Properties predicted by machine learning for materials that may not exist (not calculations)

formula, symmetry, case, method, remark, result
La6Er6Mg3In5N5, Cccm, "neutral N vacancy, N-rich", ML-r²SCAN, -, formation enthalpy 4.2 eV
(0 1 0)-oriented monoclinic Sr₄CaHo₂As₃Pt₂ surface, P2, -, ML-r²SCAN, -, work function 2.4 eV
rhombohedral MgPt(GdO₃)₂, R-3, -, ML-r²SCAN, -, optical dielectric constant 5.1
a-Se₅₅Ga₃₁Si₁₄, -, -, ML-r2SCAN+rVV10, a learned potential made the glass, Young's modulus of elasticity 36 GPa